ML-r2SCAN meta-GGA predicts that BaCa3Pt (I4mm) has a Drude plasma frequency of 2.23 eV.
ML-r2SCAN meta-GGA predicts that Ca$_{2}$Pt$_{3}$SGe$_{4}$ (P$\bar{4}$m2) has a Drude plasma frequency of 4.40 eV.
ML-r2SCAN meta-GGA gives BaNi$_{2}$SbAs (I4mm) a Drude plasma frequency of 4.19 eV.
ML-r²SCAN, from the Fermi surface predicts that TiMo$_{3}$C$_{4}$ (P$\bar{3}$m1) has a direction-averaged plasma frequency of 3.64 eV.
ML-r2SCAN meta-GGA gives CaTa3BiIr3Pd9 (P-6m2) a Drude plasma frequency of 3.10 eV.
ML-r2SCAN meta-GGA gives Ca$_{3}$CuAu (P2$_{1}$/c) a Drude plasma frequency of 2.70 eV.
ML-r2SCAN meta-GGA gives Sc$_{4}$CuRu$_{2}$ (R$\bar{3}$m) a Drude plasma frequency of 3.42 eV.
ML-r2SCAN meta-GGA predicts that YRh$_{5}$Sn$_{2}$ (Immm) has a Drude plasma frequency of 3.51 eV.
ML-r2SCAN meta-GGA gives MoNi$_{5}$Zn$_{4}$ (P4/mmm) a Drude plasma frequency of 5.02 eV.
ML-r²SCAN+rVV10 gives Hf$_{2}$Sb$_{3}$Te (Cm) a Drude plasma frequency of 3.08 eV.
ML-r²SCAN+rVV10 gives Ac$_{8}$Y$_{4}$Si$_{6}$As$_{3}$Se$_{3}$ (Cmmm) a Drude plasma frequency of 2.01 eV.
ML-r2SCAN meta-GGA gives DyTcFe (Imma) a Drude plasma frequency of 3.31 eV.
ML-r2SCAN meta-GGA predicts that SrAu$_{2}$Si$_{2}$ (P4/nmm) has a Drude plasma frequency of 5.30 eV.
ML-r2SCAN meta-GGA predicts that Nb3Al3ZnPt2Rh (Cm) has a Drude plasma frequency of 2.51 eV.
ML-r²SCAN, from the Fermi surface predicts that LiCu$_{2}$Ge (P6$_{3}$/mmc) has a direction-averaged plasma frequency of 6.22 eV.
ML-r2SCAN meta-GGA predicts that La$_{9}$MgIn$_{4}$Ni$_{11}$ (P4$_{2}$/mmc) has a Drude plasma frequency of 2.42 eV.
ML-r2SCAN meta-GGA predicts that TaVMn$_{2}$K$_{2}$Si$_{2}$ (P$\bar{4}$m2) has a Drude plasma frequency of 2.06 eV.
ML-r²SCAN+rVV10 gives La$_{6}$In$_{6}$Ge$_{2}$BiTe$_{8}$Se$_{3}$ (Pc) a Drude plasma frequency of 2.52 eV.
ML-r2SCAN meta-GGA predicts that Sn$_{4}$Sb (P$\bar{3}$m1) has a plasma energy ħω_p (r2SCAN) of 4.48 eV.
ML-r2SCAN meta-GGA predicts that HfNi$_{2}$SiC (Cmcm) has a Drude plasma frequency of 3.59 eV.
ML-r2SCAN meta-GGA gives Zn3Mo2N4 (P63mc) a Drude plasma frequency of 1.90 eV.
ML-r2SCAN meta-GGA gives FeCo3 (C2/m) a Drude plasma frequency of 7.39 eV.
ML-r2SCAN meta-GGA predicts that La$_{2}$Zr$_{3}$Si$_{4}$ (P2$_{1}$/c) has a Drude plasma frequency of 1.96 eV.
ML-r2SCAN meta-GGA gives CaAl$_{3}$ (Pmma) a Drude plasma frequency of 4.68 eV.